Estimates for ideal, clean interfaces

We ran ML-r2SCAN+rVV10 on CoSi(110)/monoclinic HfO2(11-1) (remark: this method failed a lab check: work of separation) and found that its work of separation per unit area is 1.02 J/m2.
We ran ML-r2SCAN+rVV10 on rhombohedral Ga2O3(0001)/GaSb(100) and found that its work of separation per unit area is 1.01 J/m2.
We ran ML-r2SCAN+rVV10 on BaAg5(10-10)/LaCd(100) and found that its work of separation per unit area is 1.98 J/m2.
We ran ML-r2SCAN+rVV10 on R-3m Ti5Al2C3(0001) on P6/mmm ZrB2(10-11) and found that its work of separation per unit area is 3.87 J/m2.
When R-3c Ni3C(11-23) on I4/mcm Fe2B(001) is calculated with ML-r2SCAN+rVV10, the work of separation per unit area is 4.55 J/m2.
When Zn(0001) on ZnAl2O4(001) (spinel structure) is calculated with ML-r2SCAN+rVV10 (remark: this method failed a lab check: a work of adhesion's change between two substrates), the interface separation energy is 0.48 J/m2.
We ran ML-r2SCAN+rVV10 on LuMg(111)/Ti3O(0001) and found that its work of separation per unit area is 3.14 J/m2.
When Ni2In3(0001)/SbI3(0001) is calculated with ML-r2SCAN+rVV10 (remark: this method failed a lab check: work of separation), the work of separation per unit area is 0.44 J/m2.